Values estimated by a neural network for known or invented materials.

Pt alloyed with Ca (T = 900 K) by ML-r2SCAN → free energy of segregation to grain boundaries -0.75 eV
Ru alloyed with B (T = 450 K) by ML-r2SCAN → free energy of segregation to grain boundaries -1.70 eV
Pt alloyed with S (T = 750 K) by ML-r2SCAN → free energy of segregation to grain boundaries -1.17 eV
Mo alloyed with Pd (T = 650 K) by ML-r2SCAN → free energy of segregation to grain boundaries -1.16 eV
W alloyed with N (T = 500 K) by ML-r2SCAN → free energy of segregation to grain boundaries -2.88 eV
Ni alloyed with In (T = 450 K) by ML-r2SCAN → free energy of segregation to grain boundaries -0.74 eV
Ru alloyed with Sr (T = 700 K) by ML-r2SCAN → free energy of segregation to grain boundaries -1.66 eV
Ru alloyed with Au (T = 600 K) by ML-r2SCAN → free energy of segregation to grain boundaries -0.70 eV
Ta alloyed with Te (T = 700 K) by ML-r2SCAN → free energy of segregation to grain boundaries -0.94 eV
Pt alloyed with I (T = 900 K) by ML-r2SCAN → free energy of segregation to grain boundaries -0.96 eV
In in Rh at 700 K by ML-r2SCAN → free energy of segregation to grain boundaries -0.53 eV
Ti alloyed with H (T = 400 K) by ML-r2SCAN → free energy of segregation to grain boundaries 0.00 eV
Ni alloyed with As (T = 450 K) by ML-r2SCAN → free energy of segregation to grain boundaries -0.66 eV
Ru alloyed with Ca (T = 700 K) by ML-r2SCAN → free energy of segregation to grain boundaries -1.14 eV
Cu alloyed with Sb (T = 450 K) by ML-r2SCAN → free energy of segregation to grain boundaries -0.75 eV
Ni alloyed with Ru (T = 900 K) by ML-r2SCAN → free energy of segregation to grain boundaries -0.23 eV